Values estimated by a neural network for possibly hypothetical materials:

Fe3Pt (P6_3/mmc, hexagonal), (Fe_Pt + Pt_Fe) defect complex, charge: 0
functional: ML-r2SCAN meta-GGA
site-exchange energy for two neighboring atoms: 0.4 eV

YHf (Pm-3m, cubic), (Hf_Y + Y_Hf) defect complex, charge: 0
functional: ML-r2SCAN meta-GGA
site-exchange energy for two neighboring atoms: 0.6 eV

LaZnFe2O6 (P2, monoclinic), (Zn_Fe + Fe_Zn) defect complex, charge: 0
functional: ML-r2SCAN meta-GGA
site-exchange energy for two neighboring atoms: 0.3 eV

Ge11Mo18In3 (P1), In and Mo on each other's sites, charge: 0
functional: ML-r2SCAN meta-GGA
site-exchange energy for two neighboring atoms: 1.9 eV

RbAcSiS4 (Pnma, orthorhombic), (Ac_Rb + Rb_Ac) defect complex, charge: 0
functional: ML-r²SCAN+rVV10
site-exchange energy for two neighboring atoms: 2.0 eV

Sc15MgC8 (P3m1, trigonal), (Sc_C + C_Sc) defect complex, charge: 0
functional: ML-r2SCAN meta-GGA
site-exchange energy for two neighboring atoms: 5.3 eV

TiMo2Fe (F-43m), Ti and Mo on each other's sites, charge: 0
functional: ML-r2SCAN meta-GGA
site-exchange energy for two neighboring atoms: -0.2 eV

Ti24Ga7SnAs4 (P4/m), Ti and As on each other's sites, charge: 0
functional: ML-r2SCAN meta-GGA
site-exchange energy for two neighboring atoms: 1.9 eV

Sc2TeO6 (P321), Sc and Te on each other's sites, charge: 0
functional: ML-r2SCAN meta-GGA
site-exchange energy for two neighboring atoms: 3.1 eV

CaMg4Si3 (P4/mmm), Mg and Si on each other's sites, charge: 0
functional: ML-r2SCAN meta-GGA
site-exchange energy for two neighboring atoms: 2.2 eV

RuRh2 (P-3m1, trigonal), (Ru_Rh + Rh_Ru) defect complex, charge: 0
functional: ML-r²SCAN+rVV10
site-exchange energy for two neighboring atoms: 0.0 eV

La5Au2N2 (Ima2, orthorhombic), (Au_La + La_Au) defect complex, charge: 0
functional: ML-r2SCAN meta-GGA
site-exchange energy for two neighboring atoms: 2.7 eV

Tb2Au2In (P4/mbm, tetragonal), (Au_In + In_Au) defect complex, charge: 0
functional: ML-r2SCAN meta-GGA
site-exchange energy for two neighboring atoms: 1.2 eV

HgBeS2 (I-42d, tetragonal), (Be_Hg + Hg_Be) defect complex, charge: 0
functional: ML-r²SCAN+rVV10
site-exchange energy for two neighboring atoms: 0.8 eV

Ga3Al10O17 (R-3m, rhombohedral), (Al_Ga + Ga_Al) defect complex, charge: 0
functional: ML-r2SCAN meta-GGA
site-exchange energy for two neighboring atoms: 1.9 eV

Ba3Sn2O7 (C2/c, monoclinic), (Sn_Ba + Ba_Sn) defect complex, charge: 0
functional: ML-r2SCAN meta-GGA
site-exchange energy for two neighboring atoms: 4.1 eV